Learned estimates of DFT results for real and hypothetical materials:

[ML-DFT (r2SCAN)] hexagonal AcRu2B6 in P6/mmm, No. 191: K0 = 226 GPa
[ML-DFT (r2SCAN)] monoclinic Y4Sb2AsP in P2/m, No. 10: K0 = 73 GPa
[ML-DFT (r2SCAN)] tetragonal Ca4Ag3Ga in P4/mmm, No. 123: K0 = 41 GPa
[ML-r²SCAN+rVV10] cubic BaCa3O4 in Pm-3m, No. 221: K0 = 105 GPa
[ML-DFT-PBEsol] tetragonal Y4TaN4 in I4/m, No. 87: K0 = 160 GPa
[ML-DFT (r2SCAN)] Na3TaMo2O6 in P-6m2: K0 = 143 GPa
[ML-DFT (r2SCAN)] rhombohedral Ra4AgO6 in R-3c, No. 167: K0 = 72 GPa
[ML-r²SCAN+rVV10] monoclinic K4CdP14 in P21/c, No. 14: K0 = 18 GPa